# Output of a DFT surrogate for materials that may not exist (not calculations)

We ran ML-r²SCAN on ScGa5 (I4/mcm) (remark: without LO-TO splitting) and found that its highest Γ-point phonon frequency is 261 1/cm.